| formula | symmetry | case | theory | remark | result |
|---|---|---|---|---|---|
| Sc4Ni3B2Os3 | Fmmm | - | ML-r2SCAN | - | estimated E_g 0.00 eV |
| (001)-oriented La5Se2O2 surface | R-3m | - | ML-RPBE | - | E_ad of N using RPBE -2.07 eV |
| Er4AsIn3 | P63/mmc | - | ML-r2SCAN | - | ρ(300 K) 57 μΩ cm |
| K2Cu5(OH)4F8·2H2O | Pc | - | ML-r2SCAN | - | CBM effective mass 11.5 m₀ |
| zinc telluride | P63mc | Al substituting for Zn (AlZn), under the most favorable growth conditions for the defect | ML-r²SCAN+rVV10 with HSE06 band edges | further charges may be stable | formation energy ΔE_f with the Fermi level at the center of the bandgap 0.38 eV |
| LiBe2AlTe4 | Pmn21 | - | ML-HSE06 | - | estimated E_g 2.83 eV |
| perrierite-type Sr4Ti5Si4O22 | C2/m | - | ML-r2SCAN | - | formation energy per atom -3.32 eV per atom |
| ML MoS2 on a Mo(111) electrode | - | - | ML-r²SCAN+rVV10 with HSE06 band edges | this method failed a lab check | Schottky barrier height for electrons 0.72 eV |